Predictions of a model fitted to DFT for possibly hypothetical materials (not calculations)

| compound | space group | system | theory | remark | result |
|---|---|---|---|---|---|
| Fm-3m PbTe(100) on Fd-3m La2Hf2O7(110) | - | - | ML-r2SCAN+rVV10 with HSE06 band edges | - | valence offset (film less substrate) 2.56 eV |
| In0.125Al0.875P/GaAs0.4375P0.5625, (001) orientation, at the in-plane lattice constant of GaAs | - | - | ML-HSE06 + spin-orbit coupling | this method failed a lab check | electron barrier from the first layer into the second 0.44 eV |
| Nb3ScSe6 | P6322, No. 182 | (11-20) surface plane | ML-r2SCAN | - | surface energy 1.06 J/m2 |
| Ti2PdCuSnSb | R3m | - | ML-r2SCAN+rVV10 | - | shear modulus 53 GPa |